Q: What does ML-HSE06 give for Sc2SiSe5 (space group No. 186)?
A: The estimated band-gap energy is 1.4 eV.

Task: estimate the ML-HSE06 result for HgV2O6 (space group No. 2).
Answer: estimated band-gap energy 3.4 eV